Formula & Symmetry & Functional & Result \\
\hline
Y₈SiTe₃Se₃ & #166 & ML-r2SCAN+rVV10 & ω_p 2.4 eV \\
Al(111)–GeO₂(101) (rutile structure) interface & - & ML-r2SCAN+rVV10 with HSE06 band edges & electron Schottky barrier 0.3 eV \\